Learned estimates of DFT results for materials that may not exist (not first-principles results).

Calculations on monoclinic Hg2ZnO3 (P21, No. 4) with ML-r²SCAN+rVV10 yield a bulk modulus of 64 GPa.